1. Mg15TaSi16O48 (space group Cm): ML-r2SCAN predicted energy band gap 1.26 eV
2. Cs5NaCl6 (space group C2/m): ML-r²SCAN+rVV10 conduction-band effective mass 0.43 m₀
3. CsMg₄SbTe₃ (space group P2₁, #4), neutral vacancy on the Cs sublattice, Cs-rich growth conditions: ML-r2SCAN formation energy E_f 3.00 eV
4. crystalline HfWN₂/Al₂O₃, with 7 O/nm² at the interface: ML-r2SCAN (remark: a learned potential made the glass; this method failed a lab check) effective work function 5.10 eV
5. ordered TlBr₀.₅Cl₀.₅ (space group P4/mmm, #123): ML-r²SCAN+rVV10 mh 0.36 m₀
6. Pd11Sb3 (space group Amm2), (001) surface: ML-r2SCAN surface energy σ 1.25 J m⁻²
7. zinc sulphate(1 1 0) slab (space group F-43m, #216): ML-r2SCAN E_vac − E_VBM 8.26 eV
8. Co on Ge(001): ML-r2SCAN interface energy E_int 1.72 J m⁻²
9. β-Al₁.₅In₀.₂₅Ga₀.₂₅O₃–β-AlInₓGa₁₋ₓO₃ (x = 0.5) heterointerface, strained to β-Al₁.₅In₀.₂₅Ga₀.₂₅O₃ (010): an ML model of a dielectric-dependent hybrid + SOC (remark: this method failed a lab check) barrier height for electrons going from β-Al₁.₅In₀.₂₅Ga₀.₂₅O₃ to β-AlIn₀.₅Ga₀.₅O₃ -1.01 eV
10. Cu host with Sb solute at T = 650 K: ML-r2SCAN Gibbs free energy of grain boundary segregation -0.72 eV
11. Mn₆FePt(1 1 1) slab (space group P4/mmm, #123): ML-r2SCAN work function Φ 4.20 eV
12. RbSrScF₆ (space group Imma, #74): ML-r2SCAN conduction-band effective mass 3.1 m₀